Estimates, from a fitted model

Columns: ML-estimated bandgap [eV]; ML-estimated high-frequency permittivity
As0.08In0.92SnSe | 0.75 11.4
RbGaC5Br3N7 | 4.95 2.57
K4Sc2ZnOs4O14 | 0.96 5.2
Tl0.02K2.98AsS4 | 2.92 3.56
AsSe6ICl6 | 1.93 5.1
TiCo0.6Ca0.4O3 | 1.96 5.3
YGeAsO | 1.00 11.0
Na4Mg(PSe3)2 | 2.49 4.89
ZrTlVO5 | 2.65 4.34
Ga0.03In0.97As | 0.43 12.2
TaIr0.9Rh0.1Sn | 1.65 15.4
Ti(PbO2)2 | 2.96 5.3
Rb2B2Te7 | 1.51 6.4
Y0.11Al0.89N | 4.99 4.43
NiZnMo3O8 | 1.53 5.7
SrPrGe4N7 | 3.20 5.3